ML estimates for possibly hypothetical materials (not simulated directly)

When Ca2AuSi3 (Fmmm) is calculated with ML-r²SCAN, the v$_l$ is 5.58 km s⁻¹.
When trigonal CoBe$_4$CuO$_6$ (#164) is calculated with ML-r2SCAN+U, the v$_l$ is 9.31 km s⁻¹.